Estimated by a model fitted to DFT

With surrogate HSE06, we obtain for the Mg_Hf-Mo_Hf pair in HfO2 [Pca21] (remark: shallow levels aren't counted) a transition level below conduction band (-5/-6) of 0.26 eV.
Calculations on Al on Sn's site next to Ti on Sn's site in rutile SnO2 [P42/mnm] with surrogate HSE06 (remark: shallow levels aren't counted) yield a thermodynamic +1/0 level above the valence band of 0.55 eV.
Calculations on Br on the As sublattice in the first coordination shell of the Be-on-Al substitution in zinc-blende AlAs with surrogate HSE06 yield a pair binding energy (Be_Al(-1) + Br_As(+2) → Be_Al–Br_As(+1)) of 1.12 eV.
With ML-predicted HSE06, we obtain for the nearest-neighbour pair of the Fe_Al substitutional defect and N substituting for O in corundum (Al2O3) (remark: shallow levels aren't counted) a 0/-1 level relative to the VBM of 3.03 eV.
With ML-HSE06, we obtain for a nearest-neighbor pair of a Be atom at an interstitial site and an Al atom occupying a La site in hexagonal La2O3 [P-3m1] a binding energy of the 0 complex of 0.58 eV.
Calculations on Sb on Ge's site next to Sc on Ge's site in rutile GeO2 with ML-estimated HSE06 (remark: shallow levels aren't counted) yield a +1/0 level, VBM-referenced of 0.21 eV.
With surrogate HSE06, we obtain for Be on Ga's site next to interstitial Cu in α-GaN (remark: shallow levels aren't counted) an energy of the +1/0 transition above the valence band top of 1.34 eV.
With surrogate HSE06, we obtain for the Co_i-O_i pair in C-type Y2O3 (remark: shallow levels aren't counted) a 0/-1 level relative to the VBM of 3.09 eV.